Machine-learning estimates, not calculations

4H-SiC [P63mc], N on C's site next to interstitial Be; estimated HSE06 (remark: shallow levels aren't counted); +1/0 level, VBM-referenced: 3.11 eV
wurtzite GaN, La on the Ga sublattice as a nearest neighbour of one Li atom in place of a host Ga atom; ML-HSE06 (remark: shallow levels aren't counted); 0/-1 level relative to the VBM: 0.9 eV
β-Si3N4, Ca on Si's site next to I on N's site; ML-predicted HSE06 (remark: shallow levels aren't counted); transition level above valence band (+2/+1): 0.75 eV
monoclinic HfO2, Te occupying one O site as a nearest neighbour of an interstitial Li atom; ML-HSE06 (remark: shallow levels aren't counted); +7/+5 charge-state transition energy above the VBM: 0.68 eV
bulk hexagonal BN, nearest-neighbour configuration of the Na interstitial and N at a site normally held by B; ML-predicted HSE06 (remark: shallow levels aren't counted); transition level above valence band (+1/0): 3.14 eV
zinc-blende GaAs, Fe_Ga-Zr_Ga complex; ML-HSE06 (remark: shallow levels aren't counted); +1/0 thermodynamic level (from VBM): 0.21 eV
zinc-blende ZnSe, Fe_i-Li_i pair; surrogate HSE06 (remark: shallow levels aren't counted); transition level above valence band (+3/+2): 0.1 eV
bulk 2H-WS2, Nb on W's site next to interstitial Fe; estimated HSE06 (remark: shallow levels aren't counted); transition level above valence band (+1/0): 0.83 eV
diamond cubic Si, interstitial Cu next to interstitial Fe; estimated HSE06 (remark: shallow levels aren't counted); ε(+1/0) − E_V: 0.92 eV
zinc-blende ZnS, Ca on the Zn sublattice adjacent to In substituting for Zn; ML-estimated HSE06 (remark: shallow levels aren't counted); transition level for +1/0 relative to the VBM: 3.21 eV
bulk 2H-MoS2, F at a S site next to substitutional Ga on the Mo sublattice; surrogate HSE06 (remark: shallow levels aren't counted); transition level above valence band (-1/-2): 0.5 eV
rhombohedral LaAlO3, B on La's site next to interstitial Li; ML-HSE06 (remark: shallow levels aren't counted); location of ε(+1/-1) above the valence band edge: 4.24 eV
bixbyite In2O3 [Ia-3], N_O-Na_In complex; ML-HSE06 (remark: shallow levels aren't counted); transition level above valence band (+3/+2): 1.33 eV
In0.5Ga0.5As, with In and Ga in alternate (001) planes (the real alloy is mostly random), nearest-neighbor pair of a Be interstitial and O at an As site; surrogate HSE06 (remark: shallow levels aren't counted); thermodynamic +3/+2 level above the valence band: 0.12 eV
w-AlN, one Fe atom in place of a host Al atom in the first coordination shell of a vacant Al site; surrogate HSE06 (remark: shallow levels aren't counted); -1/-2 ionization level above the VBM: 2.38 eV
orthorhombic Si2N2O, Ba_Si-Cl_O complex; ML-estimated HSE06 (remark: shallow levels aren't counted); transition level above valence band (0/-1): 2.19 eV
β-Ga2O3, N_O-C_i pair; estimated HSE06 (remark: shallow levels aren't counted); 0/-1 charge-state transition energy above the VBM: 3.95 eV
2H-WSe2, 1NN complex of a single Se vacancy with C at a site normally held by W; ML-estimated HSE06 (remark: shallow levels aren't counted); thermodynamic -1/-2 level above the valence band: 1.24 eV
alpha-Ge, P on Ge's site next to interstitial Na; surrogate HSE06 (remark: shallow levels aren't counted); (+2/0) level measured from the valence band maximum: 0.52 eV
monoclinic ZrO2 [P21/c], nearest-neighbor pair of Sn in place of one Zr atom and Se in place of one O atom; ML-estimated HSE06 (remark: shallow levels aren't counted); (+2/0) level measured from the valence band maximum: 1.62 eV
antiferrodistortive SrTiO3, Cu on Ti's site next to Na on Sr's site; ML-predicted HSE06 (remark: shallow levels aren't counted); ε(-1/-2) − E_V: 0.65 eV
zinc-blende GaSb, interstitial Mn and C at an interstitial site on neighbouring sites; ML-predicted HSE06 (remark: shallow levels aren't counted); 0/-1 charge-state transition energy above the VBM: 0.75 eV
α-Al2O3, empty Al lattice site adjacent to the Al vacancy; ML-HSE06 (remark: shallow levels aren't counted); thermodynamic -4/-5 level above the valence band: 2.81 eV
anatase TiO2, F on O's site next to Na on Ti's site; ML-HSE06 (remark: shallow levels aren't counted); 0/-2 level, VBM-referenced: 1.42 eV
periclase (MgO), H interstitial immediately neighbouring one Hf atom in place of a host Mg atom; ML-HSE06 (remark: shallow levels aren't counted); ε(0/-1) referenced to the valence band edge: 6.38 eV
HfSiO4 [I41/amd], Cl on O's site next to interstitial H; surrogate HSE06 (remark: shallow levels aren't counted); transition level above valence band (+2/0): 4.25 eV
wurtzite BeO, nearest-neighbour configuration of a single Ba atom replacing Be and substitutional Ta on the Be site; ML-estimated HSE06 (remark: shallow levels aren't counted); E(-2/-3) − E_VBM: 8.91 eV
HfZrO4 [Pc], P on O's site next to Sc on Hf's site, an ordered alloy; surrogate HSE06 (remark: shallow levels aren't counted); (+2/0) level measured from the valence band maximum: 2.77 eV
zircon (ZrSiO4), Li_Si-V_Zr pair; ML-HSE06 (remark: shallow levels aren't counted); transition level for -3/-5 relative to the VBM: 2.82 eV
bixbyite Y2O3, complex of interstitial H and P substituting for Y at nearest-neighbour separation; ML-estimated HSE06 (remark: shallow levels aren't counted); position of the +1/-1 level above the VBM: 4.18 eV
alpha-quartz SiO2 [P3221], Si on O's site next to Zr on Si's site; ML-estimated HSE06 (remark: shallow levels aren't counted); +1/0 ionization level above the VBM: 3.58 eV
bixbyite Sc2O3, complex of Cl in place of one O atom and I at an O site; ML-estimated HSE06 (remark: shallow levels aren't counted); ε(-1/-2) referenced to the valence band edge: 5.51 eV